These calculated values have been blurred a little, so none is exact.

Approximate HSE06 predicts the segregation energy relative to bulk germanium for Li_i at the GaAs/Ge(110) heterointerface (1.46×10¹⁴ atoms/cm²) to be about 0.03 eV.
With the approximate r²SCAN functional, the grain boundary segregation free energy for the In impurity in Au at T = 550 K works out to about -0.28 eV.
The approximate r²SCAN value of the segregation energy relative to bulk silicon for the Si/Si0.75Ge0.25(001) heterostructure with Ga replacing an interfacial Ge or Si atom (0.83×10¹⁴ atoms/cm²) (remark: the alloy is an ordered stand-in) is about -0.08 eV.
System: the Ga–Mg complex (Ga_Zr–Mg_Zr) in baddeleyite (O2Zr) (remark: the host may rearrange around Ga_Zr–Mg_Zr(0)); functional: approximate r²SCAN; binding energy ((Ga_Zr-Mg_Zr)[0] from Ga_Zr[0] + Mg_Zr[0], positive means attraction): about 1.2 eV.
The approximate r²SCAN (VASP, relaxed) number for the electron Schottky barrier shift ΔφBn of the phosphorus dopant replacing germanium at site 3 of atomic plane 2 (coordinated by 1 Ge and 3 Si) at the interface between Si0.5Ge0.5 and amorphous Ti0.33(Si,Ge)0.67, sample 3 is -0.64 eV.
The approximate HSE06 data give the binding energy (p-type limit, EF = Ev, positive means attraction) for F on O's site next to Li on Zn's site in wurtzite ZnO (P63mc) (remark: a level of Li_Zn(0) may be missing; Li_Zn probably holds its hole too weakly here) as about 1.0 eV.
The approximate r²SCAN functional places the Eb (solute–vacancy, positive = attractive) for Mo migration by the vacancy mechanism in Au (Fm-3m, fcc, on Au's site, paired with a vacancy of Au) at about 0.05 eV.
Checked the approximate HSE06 trap depth Ec − Et (-1/-2) for the Mg–Ti complex (Mg_Al–Ti_Al) in alpha-Al2O3 and got 1.72 eV.
The approximate dielectric-dependent hybrid + SOC number for the conduction band offset ΔEc (positive if lower in the first layer) of the β-AlInxGa1−xO3 (x = 0.25)/β-Al1.25In0.5Ga0.25O3 heterojunction (substrate: β-AlIn0.25Ga0.75O3(001)) is -0.2 eV.
Based on approximate HSE06, the binding energy (EF = Ev + Eg/2, positive means attraction) for Sc on Hf's site next to a vacancy of O in HfZrO4 (Pc, an ordered alloy) is estimated at about 0.79 eV.
With approximate HSE06, the trap level Et − Ev (+2/0) for the N–F complex (N_O–F_i) in m-HfO2 (remark: N_O–F_i(+2) can rearrange into a lower defect; the host may rearrange around N_O–F_i(+2); N_O–F_i(0) can rearrange into a lower defect; N_O–F_i can rearrange into a lower defect) is about 1.70 eV.
With exchange and correlation described by approximate HSE06, the segregation energy relative to bulk germanium for substitutional Sb on Ge or Si sites at the Ge/Si(001) interface (1.69×10¹⁴ atoms/cm²) is -0.2 eV.
Q: What is the approximate r²SCAN with HSE06 band edges p-type SBH for Ge(111) covered by W5Si3? A: -0.18 eV.
With the approximate r²SCAN functional, the energy change on moving the dopant from the main interface site to the N site in the sixth atomic layer on the GaN side for P replacing N at the interface between Al0.25Ga0.75N and the GaN(0001) substrate (2.85×10¹⁴ atoms/cm²) works out to about 0.04 eV.
